Crystal & Symmetry & Method & Remark & Result \\
\hline
C$_{33}$H$_{34}$AuLiN$_{2}$O$_{6}$ & P1, No. 1 & ML-r2SCAN+rVV10 & - & ΔH$_{f}$ -0.18 eV/atom \\
Al$_{0.91}$B$_{0.09}$O$_{0.6}$N$_{0.6}$ glass & - & ML-r2SCAN meta-GGA & a learned potential made the glass & static relative permittivity ε$_{r}$ 9.1 \\